A fitted model's guesses for materials that may not exist.

With ML-r²SCAN+rVV10, we obtain for amorphous In34Si32Te34 (remark: a learned potential made the glass) an energy of formation from the elements of -0.07 eV/atom.
With ML-r²SCAN+rVV10, we obtain for glassy silicon calcium oxynitride (Ca/(Si+Ca) = 0.22, N/(N+O) = 0.35) (remark: a learned potential made the glass) an energy of formation from the elements of -2.35 eV/atom.
With ML-r²SCAN+rVV10, we obtain for amorphous Ba26Te74 (remark: a learned potential made the glass) an energy of formation from the elements of -0.68 eV/atom.
Calculations on glassy Al0.69Y0.22Bi0.09O1.5 with ML-r²SCAN+rVV10 (remark: a learned potential made the glass) yield an energy of formation from the elements of -3.22 eV/atom.
With ML-r2SCAN, we obtain for glassy Co0.52Y0.08Si0.05B0.35 (remark: a learned potential made the glass) an energy of formation from the elements of -0.16 eV/atom.
With ML-r²SCAN+rVV10, we obtain for glassy hafnium tin zirconium oxynitride (Sn/(Hf+Sn+Zr) = 0.16, Zr/(Hf+Sn+Zr) = 0.14, N/(N+O) = 0.22) (remark: a learned potential made the glass) an energy of formation from the elements of -2.97 eV/atom.
Calculations on glassy Ti0.57Al0.43O1.785 with ML-r²SCAN+rVV10 (remark: a learned potential made the glass) yield an energy of formation from the elements of -3.26 eV/atom.
With ML-r²SCAN+rVV10, we obtain for amorphous Nb58Sr38Ti4 oxide (remark: a learned potential made the glass) an energy of formation from the elements of -3.09 eV/atom.
Calculations on glassy Hf0.12S0.88 with ML-r²SCAN+rVV10 (remark: a learned potential made the glass) yield an energy of formation from the elements of -0.32 eV/atom.
Calculations on glassy Al0.7B0.2Zr0.1O1.55 with ML-r²SCAN+rVV10 (remark: a learned potential made the glass) yield an energy of formation from the elements of -3.13 eV/atom.
With ML-r²SCAN+rVV10, we obtain for amorphous Bi60Al21Mg19 oxynitride with 38% N (remark: a learned potential made the glass) an energy of formation from the elements of -1.44 eV/atom.
Calculations on melt-quenched amorphous Ni0.55Zr0.11B0.34 with ML-r2SCAN (remark: a learned potential made the glass) yield an energy of formation from the elements of -0.30 eV/atom.